Predictions of a model fitted to DFT for known or invented materials.

With ML-r2SCAN+rVV10, we obtain for triclinic Ce3Zr2Ga9Au7 (P1) a formation energy of -0.63 eV/atom.
Calculations on orthorhombic NbMn2B4 (Immm) with ML-r²SCAN yield a plasma energy of 4.20 eV.
With ML-r²SCAN, we obtain for Y3GeO5(OH)3 (P21/m) a shear modulus of 52 GPa.
With ML-r2SCAN+rVV10, we obtain for hexagonal TlInS2(0001) on a tetragonal SnF4(001) substrate (remark: this method failed a lab check) a work of separation W_sep of 0.25 J/m2.
With ML-r²SCAN, we obtain for the (221) surface of cubic Au3Ni (Pm-3m) a workfunction of 5.02 eV.
With ML-PBEsol+SOC, we obtain for orthorhombic SrCa2Rh (Pnma) a resistivity ρ at 300 K of 35.9 micro-ohm cm.
With ML-r2SCAN+rVV10 with HSE06 band edges, we obtain for the monoclinic PbTi3O7(100)/orthorhombic La3TaO7(001) heterojunction a ΔE_v (PbTi3O7 relative to La3TaO7) of 0.27 eV.
Calculations on CoNi3Pt (P21/m) with ML-r²SCAN yield a plasma energy of 5.15 eV.
Calculations on Ti3Ga/AlSb(110) with ML-r²SCAN yield an interfacial energy of 0.70 J/m2.
Calculations on a neutral vacant oxygen site in orthorhombic zinc tin trioxide (ZnSnO3) (Pnma) (at the O-rich extreme) with ML-r²SCAN yield a formation energy of 4.23 eV.
With ML-r2SCAN+rVV10 with HSE06 band edges, we obtain for the rock-salt NaH(100)/tetragonal CuAlSe2(110) heterojunction a ΔE_v (NaH relative to CuAlSe2) of -1.24 eV.
With ML-r²SCAN, we obtain for rhombohedral Er2Rh3Ni (R-3m) a resistivity ρ at 300 K of 28.3 micro-ohm cm.
With ML-r²SCAN, we obtain for tetragonal Mg9Ga2Co5Sn2 (P-42m) a bulk modulus B of 66 GPa.
Calculations on the (109) surface of tetragonal W2Pt5Mg2 (I4/mmm) with ML-r²SCAN yield a workfunction of 4.83 eV.
Calculations on monoclinic Sr2CaGa3Cu3 (Cm) with ML-r²SCAN yield a plasma energy of 3.84 eV.
Calculations on Au2NiAl (I4/mmm) with ML-r²SCAN yield a plasma energy of 6.39 eV.
With ML-r2SCAN+rVV10, we obtain for BaRhRuSb2 (I-4m2) a plasma energy of 3.32 eV.
With ML-r²SCAN, we obtain for rhombohedral Al4Ga2Fe18C3N9 (R-3) a plasma energy of 1.36 eV.
With ML-revTPSS, we obtain for orthorhombic Ba3Ag2N (Immm) a formation energy of -0.29 eV/atom.
Calculations on NiRhGa (C2/m) with ML-r²SCAN yield a predicted energy gap of 0.00 eV.
With ML-r²SCAN, we obtain for tetragonal Hf2As3Au (P4mm) a formation energy of -0.69 eV/atom.
Calculations on Be3AsN2F9 (Pm-3m) (temperature: 300) with ML-r²SCAN yield a Tr(κ_L)/3 of the isotopically pure material at 300 K (BTE, r2SCAN functional) of 3.16 W m-1 K-1.
Calculations on tetragonal MgIn2SiP4 (I-42m) with ML-r²SCAN yield a formation energy of -0.43 eV/atom.
Calculations on a neutral vacant strontium site in orthorhombic SrCuGe (Pnma) (at the Sr-rich extreme) with ML-r²SCAN yield a formation energy of 2.76 eV.
With ML-r2SCAN+rVV10, we obtain for tetragonal Ta2Si(211) on an orthorhombic YF3(010) substrate (remark: this method failed a lab check) a work of separation W_sep of 0.78 J/m2.
With ML-HSE, we obtain for interstitial tellurium in orthorhombic ZnBe2Te3 (Pca21) (remark: further charges may be stable) a donor level (+/0) above E_v of 0.30 eV.
Calculations on amorphous Sb66La21Al13 oxide with an ML model of a learned potential yield a mass per unit volume of 4.79 g cm⁻³.
With ML-r2SCAN+rVV10, we obtain for Mo3Te2S4 (P3m1) a bulk modulus B of 49.8 GPa.
Calculations on amorphous Mg60As29Ti11 oxide with ML-r²SCAN (remark: a learned potential made the glass) yield a formation energy per atom of -2.65 eV/atom.
With an ML model of the study of adsorption in HSE06+D4 (starting from r2SCAN's structures), we obtain for the (01-11) surface of trigonal Pb2As (P-3m1) an adsorption energy E_ads of CO calculated using HSE06 with the D4 dispersion correction of -0.19 eV.
Calculations on orthorhombic lutetium chromite (LuCrO3) (Pnma) with ML-r2SCAN+U yield an effective mass of a hole (m*_h) of 4.5 m_0.
Calculations on amorphous Si43La12Te45 with ML-r2SCAN with HSE06's shift (remark: a learned potential made the glass; this method failed a lab check) yield a predicted Tauc band gap of 1.21 eV.